Machine-learning estimates, not calculations

compound; space group; case; method; result
2H-WS2; P63/mmc, hexagonal; Y-on-W substitution paired with a C interstitial defect; estimated HSE06; binding energy (positive if they attract) (Y_W(-1) + C_i(+1) → Y_W–C_i(0)) 2.04 eV
alpha-quartz SiO2; P3221; Mg on Si's site next to Nb on Si's site; ML-HSE06; binding energy (positive if they attract) (Fermi level at the valence band's top) 0.49 eV
α-quartz GeO2; P3121; N on O's site next to interstitial K; estimated HSE06; binding energy (positive if they attract) (Fermi level at the host's own trapped hole's level) -1.79 eV
monoclinic HfO2; P21/c, monoclinic; O vacancy defect paired with a N interstitial defect; surrogate HSE06; binding energy (positive if they attract) (v_O(+2) + N_i(+3) → v_O–N_i(+5)) -0.52 eV
h-BN; P63/mmc, hexagonal; N-on-B antisite paired with a vanadium interstitial defect; ML-predicted HSE06; binding energy (positive if they attract) (between neutral defects) 3.67 eV
C; Fd-3m, cubic; substitutional Be paired with substitutional Cl; estimated HSE06; binding energy (positive if they attract) (between neutral defects) 8.24 eV
monoclinic Ga2O3; -; F-on-O substitution paired with a Mo-on-Ga substitution; ML-predicted HSE06; binding energy (positive if they attract) (Fermi level at mid-gap) -0.49 eV
wurtzite AlN; -; Fe interstitial defect paired with a K interstitial defect; ML-HSE06; binding energy (positive if they attract) (Fe_i(0) + K_i(-1) → Fe_i–K_i(-1)) 0.79 eV